Estimated by a model fitted to DFT

Formula; Symmetry; System; Method; Binding energy (positive if they attract) (Mo_Hf(0) + Y_Hf(-1) → Mo_Hf–Y_Hf(-1)) [eV]
o-HfO₂; Pca2₁; defect pair of a molybdenum-for-hafnium substitution and an yttrium-for-hafnium substitution; estimated HSE06; 0.04